Crystal & Space group & Case & Functional & Remark & Result \\
\hline
B10H14Cl4CoN4 & No. 15 & interchange of one Cl atom and one N atom, charge: 0 & ML-r²SCAN+rVV10 & - & formation energy of a close antisite pair 4.06 eV \\
Rb4ZnSb2 & No. 148 & - & ML-r²SCAN+rVV10 & - & ΔEf -0.52 eV atom⁻¹ \\
Ta4Ti9Co6Mo2 & No. 99 & - & ML-r2SCAN meta-GGA & - & estimated band gap 0.00 eV \\
Ti2V2Zn & I4/mmm & - & ML-r2SCAN meta-GGA & - & plasma energy ħω_p 3.19 eV \\
antimony monoiodide & No. 12 & (001) slab & ML-r²SCAN+rVV10 & - & ionization energy 5.52 eV \\
In2AlAsP2 & No. 36 & - & ML-r²SCAN+rVV10 & - & hole effective mass mp* 0.59 mₑ \\
amorphous Hf59La33Al8 oxide & - & - & ML-r²SCAN with HSE06's shift & a learned potential made the glass; this method failed a lab check & estimated Tauc gap 5.52 eV \\
NiPt2F8 & No. 12 & - & ML-r²SCAN+U & - & hole effective mass mp* 5.5 mₑ \\